The following values are all machine-learning estimates of the named functional's results, rather than calculations or measurements. Some random noise has been added.

The entry for Sb(0001)/Hf-ended aluminium diboride-type HfB2(0001) with 4.9 Cl atoms per square nanometre between film and substrate (remark: this method has passed no lab check, and failed one on pairs that react) records the ML-estimated r2SCAN+rVV10 work of separation (relaxed, with the impurity staying on whichever surface gives the lower energy) as about 0.75 J/m2.
What does ML-estimated r2SCAN give for the interfacial work of separation (both surfaces relaxed, impurity retained by the one that binds it more strongly) of Ru(0001) in contact with Ti-ended tetragonal perovskite-type PbTiO3(100) across an interface containing 2.3e14 atoms/cm² of Cr (remark: not checked against measurements)? 1.6 J/m2.
Q: What is the ML-estimated r2SCAN+rVV10 work of separation after relaxation for Bi(0001) in contact with YB6(111) (calcium hexaboride structure) across an interface containing F at 0.43 monolayer coverage (remark: this method has passed no lab check, and failed one on pairs that react)? A: 0.3 J/m².
Going by ML-estimated r2SCAN+rVV10, the relaxed work of separation (cost per unit area of detaching the film, with the impurity on the more favourable face) for the TiN(001)/anti-CdI2-type Ta2C(01-12) stack with 4.4e14 atoms/cm² of Cl between the layers (remark: this method has passed no lab check, and failed one on pairs that react) should be 0.6 J/m2.
As for the CuZn(110)/Zr-ended Zr2SnC(0001) (211 MAX structure) interface with 9.2 atoms of Zr per square nanometre (remark: not checked against measurements), the relaxed work of separation (cost per unit area of detaching the film, with the impurity on the more favourable face) with ML-estimated r2SCAN comes out at about 3.09 J/m2.
ML-estimated r2SCAN+rVV10 predicts the film-substrate work of separation (including relaxation, with the impurity remaining on the surface where it is more stable) for Sn(100) on tungsten carbide-type TaN(10-10) with Cl at 13.2 atoms per nm² between them (remark: this method has passed no lab check, and failed one on pairs that react) to be about 1.1 J/m².
Using ML-estimated r2SCAN, we find that the relaxed separation energy per unit area for the Ir(111)/RuB2(110) (ruthenium diboride structure) interface with C at a coverage of 0.55 ML (remark: not checked against measurements) is 3.0 J/m².
If ML-estimated r2SCAN is used for the Sr(111)/CuAl2-type W2B(101) stack with 1.88 ML of B between the layers (remark: not checked against measurements), the resulting separation energy per unit area (after relaxation, impurity kept on the side that minimizes the energy) is about 2.45 J/m².
For the work of adhesion (energy per area to part the interface into relaxed surfaces, leaving the impurity where the energy is lower) for B-ended ScB2(11-21) (aluminium diboride structure) covered first with F at a dose of 5.7e14 cm^-2 and then with Sn(100) (remark: not checked against measurements), the ML-estimated r2SCAN value is about 0.8 J/m2.
According to ML-estimated r2SCAN+rVV10, the work of separation (relaxed, with the impurity staying on whichever surface gives the lower energy) for Tl(0001) bonded to MoSi2(001) (molybdenum disilicide structure) with 2.0e14 Mg atoms per square centimetre in between (remark: this method has passed no lab check, and failed one on pairs that react) equals about 1.5 J/m².
Next is an interface holding F at a dose of 5.7e14 cm^-2 between TiN(001) and La-ended La2SiO5(010) (X1 oxyorthosilicate structure) (remark: not checked against measurements), where ML-estimated r2SCAN puts the relaxed work of separation (cost per unit area of detaching the film, with the impurity on the more favourable face) at about 1.8 J/m².
The ML-estimated r2SCAN result for the relaxed separation energy per unit area of the Ag(111)/ZrN(001) (rock salt structure) boundary decorated with 12.4 S atoms per square nanometre (remark: not checked against measurements) is 0.37 J/m2.
The relaxed separation energy per unit area that ML-estimated r2SCAN+rVV10 assigns to Fe(110) bonded to rutile-type ZnF2(110) with B at a dose of 9.7e14 cm^-2 in between (remark: this method failed a lab check: a work of adhesion's change between two substrates) is 0.36 J/m2.
Question: For C49-type HfSi2(101) coated with Al(111), with H impurities at 1.3e15 cm⁻² at the boundary (remark: not checked against measurements), what is the relaxed film-substrate work of separation in ML-estimated r2SCAN? Answer: about 1.0 J/m2.
Note that the ML-estimated r2SCAN separation energy per unit area (after relaxation, impurity kept on the side that minimizes the energy) for Co(0001) on fluorite-type CeO2(111) with C at 2/3 monolayer coverage where the two meet (remark: not checked against measurements) is about 0.4 J/m2.
As for an overlayer of Au(001) on rutile-type GeO2(100) with 0.56 ML of F at the buried interface (remark: not checked against measurements), the relaxed work of adhesion with ML-estimated r2SCAN comes out at about 1.3 J/m².
The short answer is that the ML-estimated r2SCAN relaxed separation work for the Cu(111)/bixbyite-type Y2O3(110) boundary decorated with 6.3e14 B atoms per square centimetre (remark: not checked against measurements) is 1.9 J/m².
With the ML-estimated r2SCAN functional, the work of separation after relaxation for TiN(001) on rhombohedral perovskite-type LaAlO3(11-20) with 9.9 atoms of N per square nanometre between them (remark: not checked against measurements) works out to about 0.0 J/m2.
